Estimated by a model fitted to DFT

{"compound": "Ni3C(01-12) grown on NbPd3(101)", "method": "estimated r2SCAN+rVV10", "work of interfacial separation [J/m2]": 5.3}
{"compound": "Co2FeAl(111) grown on Zr2Se(100)", "method": "estimated r2SCAN+rVV10", "work of interfacial separation [J/m2]": 3}
{"compound": "Co2FeSi(111) grown on Na2HgO2(001)", "method": "estimated r2SCAN+rVV10", "remark": "this method failed a lab check: work of separation", "work of interfacial separation [J/m2]": 1.1}
{"compound": "Ir(111) bonded to rock salt-type ZrC(110)", "method": "estimated r2SCAN+rVV10", "remark": "this method has passed no lab check, and failed one on pairs that react", "work of separation (WoS) [J/m2]": 4.9}
{"compound": "Cu2CdGeTe4(001) grown on MgH2(110)", "method": "estimated r2SCAN+rVV10", "work of interfacial separation [J/m2]": 0.7}
{"compound": "YB4(001) grown on LiTl(100)", "method": "estimated r2SCAN+rVV10", "work of interfacial separation [J/m2]": 3.3}
{"compound": "Ti3SiC2(0001) grown on hexagonal CdS(0001)A", "method": "estimated r2SCAN+rVV10", "remark": "this method failed a lab check: work of separation", "work of interfacial separation [J/m2]": 3.5}
{"compound": "Cr3C2(001) grown on SrS2(001)", "method": "estimated r2SCAN+rVV10", "remark": "this method failed a lab check: work of separation", "work of interfacial separation [J/m2]": 3.1}
{"compound": "CdSnAs2(100) grown on ZnAl2Te4(100)", "method": "estimated r2SCAN+rVV10", "work of interfacial separation [J/m2]": 1.3}
{"compound": "Ti3O(10-10) grown on Ni3B(001)", "method": "estimated r2SCAN+rVV10", "work of interfacial separation [J/m2]": 4.9}
{"compound": "Nb5Ge3(110) grown on hexagonal YSi2(10-11)", "method": "estimated r2SCAN+rVV10", "work of interfacial separation [J/m2]": 3}
{"compound": "TaSb2(10-1) grown on Mg(0001)", "method": "estimated r2SCAN+rVV10", "work of interfacial separation [J/m2]": 1.1}